Rough figures, taken from calculations and perturbed at random

Compound, System, Theory, Remark, Result
m-HfO2, Li interstitial, approximate HSE06, some electrons of Li_i(-1) may be the host's own, +1/-1 thermodynamic level (from VBM) 4.99 eV
4H-SiC, Cl on C's site next to N on C's site, approximate HSE06, -, energy of the 0/-1 transition above the valence band top 2.61 eV